Approximate values from a learned model for real and hypothetical materials

## Cs6KAlAuCl9 (C2), at 300 K
ML-r²SCAN+rVV10 results
lattice thermal conductivity: 0.37 W/(m K)

## CsK2Tl3I6 (I4/mmm)
ML-r²SCAN+SOC results
valence spin splitting coefficient α: 0.0000 eV Å

## GeCu4P3 (P4/nmm)
ML-r²SCAN results
universal anisotropy index: 0.66

## intermetallic TiIrPd (Cmcm)
ML-r²SCAN results
resistivity times mean free path along best axis: 9.8 ×10⁻¹⁶ Ω m²